Machine-learning estimates, not calculations

With estimated HSE06, we obtain for a complex of a single F interstitial and an extra Ni atom between lattice sites at nearest-neighbour separation in SiGe, ordered as zinc blende (the real alloy is random) a binding energy of the neutral pair of 0.68 eV.

Calculations on P on N's site next to Si on N's site in wurtzite GaN with surrogate HSE06 yield an association energy for P_N(0) + Si_N(-1) → P_N–Si_N(-1) of 0.04 eV.

Calculations on the Ti_Si-Na_i pair in 4H-SiC with surrogate HSE06 yield a pair binding energy for a Fermi level at the conduction band's bottom of 0.93 eV.

With surrogate HSE06, we obtain for the H_i-Li_i complex in α-quartz SiO2 a binding energy at E_F = the conduction band's bottom of -0.13 eV.

Calculations on a single Y atom replacing Hf as a nearest neighbour of the W-on-Hf substitution in hafnon, HfSiO4 with ML-estimated HSE06 yield a binding energy in the neutral charge state of 3.65 eV.

Calculations on a nearest-neighbor pair of a Ga vacancy and Al in place of one Ga atom in In0.5Ga0.5As, with In and Ga in alternate (001) planes (the real alloy is mostly random) with ML-HSE06 yield a binding energy (positive if they attract) (between neutral defects) of 0.05 eV.

With estimated HSE06, we obtain for a C atom at an interstitial site beside a vacant Zr site in monoclinic ZrO2 (P21/c) a binding energy (positive if they attract) (between neutral defects) of 9.54 eV.

Calculations on the Na interstitial directly beside substitutional Be on the In site in InGaZnO4 (P2/m) (an ordered alloy) with surrogate HSE06 yield a binding energy (positive if they attract) (Fermi level at the conduction band's bottom) of 0.86 eV.

Calculations on the Li_i defect next to a vacancy left by a missing O atom in hexagonal La2O3 with estimated HSE06 yield a binding energy for v_O(+1) + Li_i(+1) → v_O–Li_i(+2) of -0.06 eV.

With ML-HSE06, we obtain for Ca occupying one Hf site with N at an interstitial site as its nearest neighbour in monoclinic HfO2 a fixed-charge binding energy for Ca_Hf(-2) + N_i(+3) → Ca_Hf–N_i(+1) of 2.37 eV.

Calculations on Sn on Al's site next to interstitial Li in α-Al2O3 (R-3c) with estimated HSE06 yield a Fermi-level-dependent binding energy at mid-gap of -0.36 eV.

Calculations on In on Si's site next to a vacancy of Si in beta-Si3N4 (P63/m) with estimated HSE06 yield a stabilization energy of the pair in In_Si(-1) + v_Si(-4) → In_Si–v_Si(-5) of -1.42 eV.

With estimated HSE06, we obtain for a Fe atom occupying an Al site next to substitutional Zn on the Al sublattice in wurtzite AlN a binding energy of the complex formed via Fe_Al(+1) + Zn_Al(0) → Fe_Al–Zn_Al(+1) of 0.16 eV.

With ML-estimated HSE06, we obtain for Ge on C's site next to interstitial vanadium (V, which isn't a vacancy) in C (Fd-3m) an association energy for Ge_C (q = 0) + vanadium_i (q = +1) → (Ge_C–vanadium_i) (q = +1) (positive = bound) of 0.55 eV.

With ML-predicted HSE06, we obtain for Si at a site normally held by O immediately neighbouring the Be interstitial in bixbyite In2O3 (Ia-3) a binding energy (positive if they attract) (Si_O(+4) + Be_i(+2) → Si_O–Be_i(+6)) of -2.07 eV.

With surrogate HSE06, we obtain for the 1NN complex of one Ni atom in an interstitial position with the Be vacancy in wurtzite BeO (P63mc) a neutral binding energy of 8.27 eV.

With ML-HSE06, we obtain for a Zn vacancy next to an extra, interstitial O atom in wurtzite ZnO (P63mc) a binding energy with pair and constituents neutral of 2.39 eV.

With ML-HSE06, we obtain for one Ti atom in place of a host Ga atom in the first coordination shell of W at a site normally held by Ga in β-Ga2O3 a binding energy (positive if they attract) (Ti_Ga(0) + W_Ga(0) → Ti_Ga–W_Ga(0)) of 0.02 eV.

With surrogate HSE06, we obtain for a complex of a La_Sn substitution and Mg on the Sn site in alpha-SnO (P4/nmm) a pair binding energy (La_Sn(-1) + Mg_Sn(0) → La_Sn–Mg_Sn(-1)) of 0.56 eV.

Calculations on the 1NN complex of one Ti atom in place of a host Mo atom with one Al atom in place of a host Mo atom in 2H-MoS2 (P63/mmc) with estimated HSE06 yield a complex binding energy, Al_Mo(-1) + Ti_Mo(-1) → Al_Mo–Ti_Mo(-2) of -0.04 eV.

With estimated HSE06, we obtain for B in place of one La atom next to a Cl interstitial in rhombohedral LaAlO3 a binding energy (positive if they attract) (B_La(0) + Cl_i(-1) → B_La–Cl_i(-1)) of 1.81 eV.

With estimated HSE06, we obtain for the F_O-C_i pair in ZrSiO4 (I41/amd) an energy lowering upon pairing, F_O(+1) + C_i(-1) → F_O–C_i(0) of 1.38 eV.

Calculations on a complex of Zn at a Ge site and a H interstitial in alpha-quartz GeO2 (P3121) with ML-HSE06 yield a binding energy of the pair in charge state +1 of 1.02 eV.

Calculations on the nearest-neighbour configuration of substitutional Al on the Mg site and one La atom in place of a host Mg atom in MgO (Fm-3m) with surrogate HSE06 yield an equilibrium binding energy at the conduction band's bottom of 0.16 eV.